Estimates, from a fitted model

For each compound: ML-estimated bandgap [electron volts]; ML-estimated optical dielectric constant; ML-estimated heat of formation [eV per atom]; ML-estimated thermal conductivity [W/(m K)]; ML-estimated Debye temperature [K]
Si$_{0.2}$Zr$_{0.8}$O$_{2}$ | 5.62 4.4 -3.7 4.35 540
Dy2Cr3O12 | 2.43 3.9 -2.4 3.49 330
Rb$_{2}$Sn$_{0.93}$In$_{0.2}$I$_{5.8}$ | 1.20 4.7 -1.0 0.364 100
Cs$_{2}$NiSe$_{8}$ | 1.18 6.6 -0.53 0.63 140
Li$_{2}$Ge$_{3}$CuSe$_{6}$ | 1.70 7.9 -0.60 1.19 230
Bi$_{7}$Se$_{5}$F$_{11}$ | 1.76 6.4 -1.7 0.98 200
Cs$_{1.5}$Rb$_{0.5}$Sn$_{2}$I$_{3}$Br$_{3}$ | 1.56 5.2 -1.2 0.301 120
CsNdTe$_{1.7}$Se$_{0.3}$ | 2.18 5.9 -1.7 0.95 160
KGdS3O8 | 4.81 3.0 -2.1 2.01 300
InAg$_{3}$Se$_{3}$ | 0.97 9 -0.32 0.300 150
TiIrSb0.4In0.6 | 0.34 21 -0.67 3.15 270
LaZn$_{3}$P$_{3}$N$_{8}$ | 3.83 4.9 -0.8 4.27 550
ZrSe0.3S1.7 | 1.56 8 -1.7 5.1 270
Li$_{3}$DyP$_{2}$ | 1.31 9 -1.1 3.33 450
SrGdFeCdS$_{5}$ | 1.25 7.0 -1.5 0.96 260
Sm$_{1.75}$La$_{0.25}$O$_{3}$ (No. 12) | 5.01 4.2 -3.8 1.89 370